Machine-learning estimates, not calculations

Calculations on Ni₃Sn₄(001) covered by Ni₃Se₂(101̄1) with ML-predicted r2SCAN+rVV10 yield a work of separation W_sep of 1.3 J/m2.

With ML-predicted r2SCAN+rVV10, we obtain for TlAlF₄(001) covered by CaO₂(001) a work of separation W_sep of 0.2 J/m2.

With ML-predicted r2SCAN+rVV10, we obtain for Sr₂Ta₂O₇(010) covered by MgPd(110) (remark: this method failed a lab check: work of separation) a work of separation W_sep of 0.9 J/m2.

With ML-predicted r2SCAN+rVV10, we obtain for PrSF(001) covered by TbTe(100) (remark: this method failed a lab check: work of separation) a work of separation W_sep of 0.7 J/m2.